Neural-network predictions for possibly hypothetical materials (not first-principles results)

BaLaPdTe3 (Cmcm, no. 63) was studied in ML-r²SCAN+rVV10, where its minimum unscreened plasma frequency equals 1.2 eV.

GeS3Ta12 (Pmmm, no. 47) was studied in ML-r²SCAN, where its minimum unscreened plasma frequency equals 2.3 eV.